# Estimates from a network trained on simulations for known or invented materials (not first-principles results)

* Al-Zr-O-N glass (cation ratio Al:Zr = 78:22, N/(N+O) = 0.09): ML-r²SCAN with HSE06's shift (remark: a learned potential made the glass; this method failed a lab check) estimated Tauc gap 4.77 eV
* Zn-Sr-O-N glass (cation ratio Zn:Sr = 71:29, N/(N+O) = 0.22): ML-r²SCAN with HSE06's shift (remark: a learned potential made the glass; this method failed a lab check) estimated Tauc gap 2.31 eV
* amorphous Si65Mg35 oxynitride with 37% N: ML-r²SCAN with HSE06's shift (remark: a learned potential made the glass; this method failed a lab check) estimated Tauc gap 5.19 eV
* Ge–Sb–Te glass (36 at.% Ge, 20 at.% Sb and 44 at.% Te): ML-r²SCAN with HSE06's shift (remark: a learned potential made the glass; this method failed a lab check) estimated Tauc gap 0.38 eV